ML-r²SCAN gives Mo₂AlLiN₄ (Pnnm) an αe of 0.57.